Approximate values from a learned model for known or invented materials (not first-principles results).

Crystal; Space group; Case; Functional; Remark; Result
1L-MoSSe (Se side down) on a rhodium ditelluride electrode; -; -; ML-r2SCAN+rVV10; -; Wad (unrelaxed) 0.3 J/m²
ZrZn11In2Ag12Pt; C2/m; Pt and Zn on each other's sites, charge: 0; ML-r2SCAN meta-GGA; -; defect formation energy E_form of a closely spaced antisite pair 0.0 eV
YH23C19N2O9; P-1; -; ML-r2SCAN+rVV10; -; shear modulus of elasticity 8 GPa
ordered Mg0.5Cd0.5O; I-42d; cadmium on the oxygen site (Cd(O)); ML-HSE06 hybrid DFT; further charges may be stable; acceptor ionization energy (0/-1) 3.2 eV